ML estimates for materials that may not exist (not calculations)

1. Sn7CrO16 [Immm]: ML-GW (G0W0@r2SCAN) estimated Eg 2.12 eV
2. Ge4As4SeS [P42mc], at T = 300 K: ML-r2SCAN+rVV10 phonon thermal conductivity of the isotopically pure crystal 8.4 W/mK
3. Zn4Cu2La3 (101) [C2/m]: ML-DFT-PBEsol surface energy γ 1.01 J/m2
4. AuMgHf2Ba2F18 [P1]: ML-DFT-HSE06 high-frequency dielectric constant 2.43
5. YCaS2O2 [Immm]: ML-DFT-HSE06 estimated Eg 0.72 eV
6. Sb12In74Ge14 amorphous alloy: ML-r2SCAN+rVV10 (remark: a learned potential made the glass) E 40.6 GPa
7. Nd3Rb2KTe6 [P1]: ML-DFT-HSE06 (remark: 4f levels left out) estimated Eg 1.91 eV
8. SrBa3Si4N8 [R3m]: ML-DFT-r2SCAN effective hole mass 1.95 m_e
9. MgCu2O4 [P2/m]: ML-r2SCAN+U effective hole mass 2.60 m_e
10. W2VAlO8 [P2/c]: ML-DFT-r2SCAN (remark: without LO-TO splitting) ω_max(Γ) 846 cm⁻¹
11. pyrite-type SiN2, C dopant on a N site: ML-r2SCAN with HSE06 band edges (remark: further charges may be stable) charge-state transition level (1+/0) referenced to the VBM 0.63 eV
12. Ni2La2O7 [Fd-3m]: ML-r2SCAN+U E_f -2.04 eV/atom
13. Sb14PRu58Pt7 [Immm]: ML-DFT-r2SCAN modulus of rigidity 115 GPa
14. Ru2TlMgO6 (100) [P-1]: ML-DFT-r2SCAN VBM depth below vacuum 4.41 eV
15. Al3Ga4InSr2 [Cm]: ML-DFT-r2SCAN ωp 3.93 eV
16. rubidium iodate [Pnma]: ML-DFT-r2SCAN high-frequency dielectric constant 2.97
17. Ga2Al2SbP3 [P-1]: ML-r2SCAN+rVV10 (remark: without LO-TO splitting) ω_max(Γ) 431 cm⁻¹
18. Na3MnGa2O10H4 [P2]: ML-DD-r2SCANH with spin-orbit coupling estimated Eg 3.43 eV
19. Au9Ni6ZnTa (121) [P4/m]: ML-DFT-r2SCAN electron work function 4.99 eV
20. Ti3Zn [Pm-3m]: ML-DFT-r2SCAN electron-phonon resistivity at 300 K 54 micro-ohm cm
21. Pt10Mg4Y6Ba5 [C2/m]: ML-DFT-r2SCAN estimated Eg 0.00 eV
22. barium iron tantalate [I4/m], vanadium dopant on a Fe site: ML-DFT-HSE06 (remark: further charges may be stable) charge-state transition level (1+/0) referenced to the VBM 2.23 eV
23. a-Si0.53Ta0.47O1.543N0.461: ML-DFT-r2SCAN (remark: a learned potential made the glass) estimated band gap Eg including band-tail states 2.63 eV
24. Mo2OS3 [R3m]: ML-TASK estimated Eg 1.07 eV